Machine-learning estimates, not calculations

- Al2O3 in R-3c, N migration by the interstitial mechanism, corundum, charge +1: ML-r2SCAN activation energy for migration 2.7 eV
- baddeleyite (ZrO2), interstitial F next to interstitial O: estimated HSE06 charge-neutral pair binding energy 0.46 eV
- wurtzite GaN in P63mc, Cd at a Ga site beside Ba substituting for Ga: ML-estimated HSE06 binding energy of the complex formed via Ba_Ga(0) + Cd_Ga(-1) → Ba_Ga–Cd_Ga(-1) 0.3 eV
- zircon, ZrSiO4, interstitial I in charge state +3: estimated r2SCAN activation energy for migration 1.18 eV
- β-Si3N4, Al on Si's site next to Ta on Si's site: ML-predicted HSE06 binding energy in the neutral charge state 3.88 eV
- monoclinic Ga2O3, nearest-neighbor pair of Si replacing an O atom and B in place of one Ga atom: surrogate HSE06 binding energy (positive if they attract) (B_Ga(0) + Si_O(-1) → B_Ga–Si_O(-1)) 1.03 eV
- α-quartz SiO2, substitutional Al on the Si sublattice paired with N in place of one O atom: ML-HSE06 complex binding energy, Al_Si(-1) + N_O(-1) → Al_Si–N_O(-2) -1.78 eV
- 3C-SiC, Si vacancy next to Cd occupying one C site: estimated HSE06 binding energy of the pair in charge state -2 4.16 eV
- monoclinic HfO2 in P21/c, As_O-Y_Hf complex: estimated HSE06 (remark: shallow levels aren't counted) transition level above valence band (+1/0) 2.44 eV
- HfZrO4 in Pc, Be substituting for Hf adjacent to the S_O substitutional defect, an ordered alloy: ML-estimated HSE06 binding energy (attraction positive) for Be_Hf(0) + S_O(+6) → Be_Hf–S_O(+6) 5.02 eV
- rutile GeO2, substitutional Mg on the Ge site and a single Si atom replacing O on neighbouring sites: surrogate HSE06 (remark: shallow levels aren't counted) ε(-1/-2) measured down from the conduction band edge 0.49 eV
- Si-I, substitutional palladium on the silicon sublattice next to tin on the silicon site: estimated HSE06 pair binding energy at total charge 0 0.24 eV